Estimates from a network trained on simulations for possibly hypothetical materials (not simulated directly).

* AuSb3O6 in Cc: ML-r2SCAN+U+rVV10 estimated E_g 1.57 eV
* GaZn14Mg in Amm2: ML-r2SCAN bulk modulus 78 GPa
* Cu2MgSnS4 in I-42m, Mg on Cu's site: ML-r2SCAN with HSE06 band edges (remark: further charges may be stable) (0/+1) level relative to the valence band maximum 1.43 eV
* Dy9Sc3P4O28 in R3m: ML-r2SCAN+rVV10 shear modulus 64 GPa
* β-Al0.25In0.25Ga1.5O3/β-(AlxGa1−x)2O3 (x = 0.25) heterojunction grown on β-Al0.5In0.25Ga1.25O3(001): an ML model of a dielectric-dependent hybrid + SOC (remark: this method failed a lab check) valence-band edge of the first layer above that of the second layer -0.03 eV
* Ag7NiCa7Ba in I4/mmm, (103) facet: ML-r2SCAN work function Φ 2.69 eV
* AlIn2Y6 in P-62m: ML-r2SCAN estimated E_g 0.00 eV
* Ca in the Cu matrix (T = 700 K): ML-r2SCAN free energy change per solute atom on segregation from the bulk to grain boundaries -1.35 eV
* Eu2RbCl6 in P-31m: ML-r2SCAN+rVV10 formation enthalpy -2.56 eV atom⁻¹
* lanthanum oxide fluoride in P4/nmm, V(F) center: ML-DD-RSH-CAM (remark: further charges may be stable) (0/+1) level relative to the valence band maximum 5.52 eV
* ZnAlSbTe in Pca21, Te vacancy: ML-r2SCAN+rVV10 with HSE06 band edges (remark: further charges may be stable) (-1/0) level relative to the valence band maximum 1.14 eV
* Lu2Zr6Ti3Pb3O27 in Pmm2: ML-r2SCANh high-frequency dielectric constant 5.04
* CaLu2Te4 in Cmcm: ML-PBEsol bulk modulus 45.4 GPa
* I4/mmm Sr2ZnN2(001) on F-43m AlSb(110): ML-r2SCAN+rVV10 (remark: this method failed a lab check) work of separation 0.66 J m-2
* Fe(110) on CeO2(111) (fluorite structure): ML-r2SCAN+rVV10 with HSE06 band edges n-type barrier height 0.72 eV
* SrMg2Sb2 in P-3m1, (01-11) surface: ML-r2SCAN VBM depth below vacuum 4.06 eV